Estimates, from a fitted model

Columns: ML-estimated elastic constant C44 [GPa]; ML-estimated room-temperature thermal conductivity [W/(cm K)]; ML-estimated Young's modulus E [GPa]; ML-estimated Debye temperature Θ_D [K]
Li2CaDyAgGe2 46.0 0.019 96 317
Cs2TaBr7 5.5 0.0040 13.3 102
GaO 33.7 0.20 102 375
La2Y6Ga2Ge6O27 43.0 0.023 146 452
Sr3Nb2IF15 20.4 0.010 51 270
BaGa12 34.9 0.22 83 283
Sm0.05Y0.95Ni2B2C 65 0.24 201 498
Dy2Ga8Co0.85Ni0.15 46.8 0.29 127 323